Values estimated by a neural network for materials that may not exist (not simulated directly)

SrMgMo(PO4)2 in P-1 / ML-r²SCAN+U (remark: without LO-TO splitting) / top zone-centre optical mode 1138 cm⁻¹
Nb6TaMn in I4/mmm / ML-r2SCAN / enthalpy of formation 0.05 eV atom⁻¹
IrGa on a 4H-SiC(0001) substrate / ML-r2SCAN / energy per unit interface area 1.02 J m-2
orthorhombic AlInN2(100) [wurtzite (11-20)] with a cubic Ca3SnO(100) overlayer, fit 3 / ML-r²SCAN+rVV10 with HSE06 band edges / valence-band offset (Ca3SnO minus AlInN2) 2.70 eV
YNbWO7 in C2/c / ML-r²SCAN, quasi-harmonic to first order / r²SCAN orientation-averaged coefficient of linear thermal expansion at 300 K 6.3 ppm/°C
CsCl-type YAg(110) deposited on orthorhombic K2PtS2(001), fit 2 / ML-r²SCAN+rVV10 with HSE06 band edges (remark: this method failed a lab check) / n-type Schottky barrier 0.46 eV
AuAgBaS2 in No. 11, temperature: 300 / ML-r²SCAN+rVV10 / isotopically pure average lattice thermal conductivity at 300 K (r2SCAN, BTE) 0.75 W m⁻¹ K⁻¹
MnHf2As in No. 11 / ML-r2SCAN / Drude plasma frequency 2.07 eV
VCaTeO6 in No. 163 / ML-r2SCAN (remark: without LO-TO splitting) / top zone-centre optical mode 722 cm⁻¹
GaSb0.5625As0.4375/In0.1875Al0.8125As0.75Sb0.25 heterostructure, coherently strained to (001)-oriented InP / ML-HSE06 with spin–orbit coupling (remark: this method failed a lab check) / conduction-band offset (In0.1875Al0.8125As0.75Sb0.25 minus GaAs0.4375Sb0.5625) 0.36 eV
a-As17S83 (at.%) / an ML model of a learned potential / density 2.38 g/cm³
ScMg4NbPd4 in Cmmm / ML-r2SCAN / G-modulus 37.9 GPa
a-Si0.94Sr0.06O1.18N0.51 / an ML model of a learned potential / density 2.66 g/cm³
Sn(101)/single-layer SnSe / ML-r²SCAN+rVV10 / work of adhesion W_adh for rigid separation 0.54 J m-2
Y2BaSi2O7F2 in No. 2, F-site vacancy (V_F) / ML-DD-RSH-CAM (remark: further charges may be stable) / charge-state transition level (+/0) referenced to the VBM 7.00 eV
Ru(11-20)/single-layer WSi2N4 / ML-r²SCAN+rVV10 with HSE06 band edges (remark: this method failed a lab check) / n-type Schottky barrier 0.57 eV
CsTlCu2Sb2Se6 in P21/m / ML-r²SCAN+rVV10 / bulk modulus 27.8 GPa
AuCuF5 in No. 2 / ML-r²SCAN and HSE06 / static dielectric constant ε0 4.91
Rb9Cs3Te7Se in No. 71 / ML-r²SCAN+rVV10 / mh 3.01 m_e
InCuBr4 in No. 112 / ML-r²SCAN+rVV10 / mh 5.7 m_e
a-HfO2–La2O3–Y2O3–Nb2O5 (67.5 mol% HfO2, 12.6 mol% La2O3, 11.3 mol% Y2O3, 8.6 mol% Nb2O5) / ML-r2SCAN (remark: a learned potential made the glass) / static dielectric constant 21.1
In3Zn2Y3 in No. 63 / ML-r2SCAN / Drude plasma frequency 2.55 eV
Sn(100) on a MoC(10−11) (tungsten carbide type) substrate / ML-r²SCAN+rVV10 (remark: this method failed a lab check) / work of separation W_sep 2.31 J m-2
Sn3SiO5 in No. 4 / ML-r²SCANh (remark: without LO-TO splitting) / top zone-centre optical mode 941 cm⁻¹